Estimates from a network trained on simulations (not simulated directly):

Co3VAs2O12 (P1); ML-DFT (r2SCAN); hole polaron effective mass: 8 m_0
CaBe4NiTe2O13 (R3); ML-DFT (r2SCAN); hole polaron effective mass: 12 m_0
Al2GaP3 (Imm2); ML-DFT (r2SCAN); hole polaron effective mass: 0.6 m_0
GaErS3 (Ama2); ML-r2SCAN+rVV10 and r2SCAN; hole polaron effective mass: 1.4 m_0
Ba3NaBeGe2As5 (P21/c); ML-DFT (r2SCAN); hole polaron effective mass: 1.0 m_0
SnTiO4 (C2/c); ML-DFT (r2SCAN); hole polaron effective mass: 5 m_0
Ca2Pt3O8 (R-3m); ML-DFT (r2SCAN); hole polaron effective mass: 4 m_0
In2O5Ta (P-1); ML-DFT (r2SCAN); hole polaron effective mass: 6 m_0